formula, symmetry, theory, predicted bandgap energy [eV]
ZrTi3Te4Se4, C2/c, ML-HSE06, 0.00
CsNaCuPbO4, "P2_1, monoclinic", ML-HSE06, 2.21
Mg2ZnTe6 (magnesium zinc telluride), "P2, monoclinic", ML-DD-r²SCANH with spin-orbit coupling, 1.48
CsSn4Mo2F16 (cesium tin molybdenum fluoride), "P1, triclinic", ML-HSE06, 3.64